Estimates, from a fitted model

Columns: ML-estimated volume per atom [Å³]; ML-estimated formation enthalpy [eV/atom]
Ag4Se4Zr = 23.9, -0.58
F13MgPSn2 = 14.59, -2.8
Cu2ICl = 24.0, -0.52
MnNi2O2S2Sr2 = 15.85, -1.7
Pd0.9Mn0.1Pb0.94O2 = 14.93, -1.0
Co3NdNi4O12 = 9.55, -1.5
SrGa0.51Al1.49O4 = 14.04, -3.2
AlC2I3O6Te = 22.1, -1.4
I3MnRb2 [Pnnm] = 43.0, -1.3
CeCd12B6 = 16.50, -0.06
AsSCl3F6 = 19.13, -1.5
P2Se6TlY = 26.5, -0.74
Al4Cd3Yb2 = 21.4, -0.31
Ca3As2H26C6S6N8 = 11.82, -0.33
Fe4Ti = 12.55, -0.15
BiH9Ni3 = 8.12, 0.07
K2CdBr2N2O12 = 15.26, -0.66
Ca3PSeIBr6 = 31.2, -1.6
H10IN2O4Sb = 11.29, -0.72
KN = 21.9, -0.13
Gd2Si5Os3 = 16.41, -0.72
Ba3Mn2O12Si3 [I4_1/a] = 14.26, -3.1
Ba3Er2(AsS4)4 = 25.4, -1.2
Ru0.2Ir0.8S2 = 16.31, -0.51